Estimates, from a fitted model

# ML-estimated energy gap [eV]; ML-estimated volume per atom V₀ [Å³]; ML-estimated formation enthalpy [eV/at.]; ML-estimated bulk modulus [gigapascals]; ML-estimated highest phonon frequency [cm^-1]
ZnLu2S3.18Se0.82: 2.5, 23, -1.9, 72, 341
La$_4$FeSb$_2$Te$_{0.15}$S$_{9.85}$: 1.0, 23, -1.6, 57, 368
PtF$_2$: 2.6, 13.6, -1.2, 106, 466
AgK$_2$GeSe$_4$: 1.9, 29, -0.78, 20.2, 293
Hg$_{0.2}$Cd$_{0.8}$SO$_4$: 4.9, 12.6, -1.5, 59, 1183
InCu$_{0.9}$Ag$_{0.1}$GeSe$_4$: 1.4, 25, -0.46, 39.7, 269
KBr$_{0.66}$Cl$_{0.34}$: 7.3, 34, -2.1, 16.6, 148
La2Sm2EuTe4S3: 1.1, 30, -2.1, 55, 250
Cd$_{0.9}$Mg$_{0.1}$Se: 2.0, 28, -0.79, 53, 267
Cs$_{0.92}$Rb$_{0.08}$O$_{1.87}$: 2.1, 25, -1.0, 18.6, 1133
Rb$_2$ZrI$_4$ClBr: 2.3, 39, -1.6, 12.4, 251
NiW$_{0.1}$Mo$_{0.9}$O$_4$: 1.9, 11.4, -1.8, 137, 916
Ga$_2$Cs$_2$SiS$_6$: 3.7, 28, -1.2, 20.1, 582
Cs$_2$SiS$_3$: 3.9, 33, -1.4, 16.1, 624
Co$_6$Rb$_3$H$_{12}$S$_4$Br: 2.1, 14.4, -0.44, 27.2, 1900
Mo$_2$OBr$_2$: 1.8, 22, -1.0, 27.6, 737
Rb$_3$Al$_{13}$S$_{21}$: 3.9, 24, -1.4, 26.5, 556
S$_{0.01}$Te$_{0.99}$: 0.37, 34, -0.02, 19.3, 164
CsGeF$_3$: 5.2, 22, -2.6, 12.7, 538
Ba3Si0.94Ge0.06O: 0.56, 31, -1.4, 42.8, 330
LiAl0.97Ga0.03Te2: 2.9, 29, -0.8, 32.0, 368
La$_4$Ge$_3$S$_{5.97}$Se$_{0.03}$O$_6$ (R-3, No. 148): 3.5, 19.3, -2.4, 72, 692
Bi$_2$Se$_{0.98}$O$_{0.074}$S$_{0.666}$Te$_{1.22}$: 0.34, 30, -0.28, 41.0, 245
La$_2$Te$_7$Cl$_2$O$_{17}$: 4.0, 16.9, -1.7, 42.3, 778